These calculated values have been blurred a little, so none is exact.

We consider GaAs on Ge(001) with B incorporated on Ge sites at the interface (1.55·10¹⁴ at./cm²), for which the approximate DFT-HSE06 segregation energy from bulk Ge is -0.01 eV.
Applied to a complex of an yttrium-for-zirconium substitution and a magnesium-for-hafnium substitution in ordered Hf0.5Zr0.5O2 (Pc, ordered mixed crystal) (remark: the host may rearrange around Mg_Hf–Y_Zr(+1); the host may rearrange around Mg_Hf(+1); a lower state of Mg_Hf(+1) may be missing; the host may rearrange around Y_Zr(+1)), approximate DFT-HSE06 gives the binding energy E_b for Fermi level at the host's own trapped hole's level (> 0 is attractive) as 0.56 eV.
When Zr_i migration in 3C-SiC (charge state +2) (remark: If the spin changes on the way, to 2 unpaired electrons, the barrier in r2SCAN could be as low as 1.84 eV) is treated with approximate DFT-r2SCAN, the E_m (3D) is about 2.0 eV.
For reference, the approximate DFT-HSE06 binding energy E_b for E_F = E_v + E_g/2 (> 0 is attractive) for a complex of a zinc-for-gallium substitution and a tellurium-for-arsenic substitution in GaAs is 0.44 eV.
We consider a complex of a phosphorus-for-silicon substitution and a boron-for-silicon substitution in sinoite (Si2N2O) (remark: some electrons of B_Si–P_Si(-4) may be the host's own; B_Si–P_Si(-4) may not be converged; the host may rearrange around B_Si–P_Si(-4)), for which the approximate DFT-HSE06 trap level E_t − E_v (4-/2-) is about 6.90 eV.
Q: What is the approximate r2SCAN+rVV10 with HSE06 band edges valence band offset ΔE_v (positive if lower in MoSe2) for a bilayer with MoSe2 on top of HfNBr (remark: this method failed a lab check: barrier for holes)? A: about -1.6 eV.
Applied to Cu Σ11(113) GB + V_Cu (tight site, 2× cell), approximate r2SCAN (Ansatz, on a learned potential's structure, mesh ang: 32) gives the segregation energy normalised per defect as -0.10 eV.
The entry for a vacancy of O next to a vacancy of O in alpha-SnO (P4/nmm) records the approximate DFT-HSE06 binding energy E_b for E_F = E_v + E_g/2 (> 0 is attractive) as 0.31 eV.
Approximate DFT-r2SCAN | Tl replacing Ge or Si at the interface between Si0.5Ge0.5 and the Si(001) substrate (1.69·10¹⁴ at./cm²) (remark: the alloy is an ordered stand-in) | E(Ge site, bulk Si0.5Ge0.5) − E(main interface site) | 0.05 eV
Result for monolayer ZrS3 on a TaSe2 electrode, approximate r2SCAN+rVV10 level, W_ad (unrelaxed): 0.69 J/m^2.
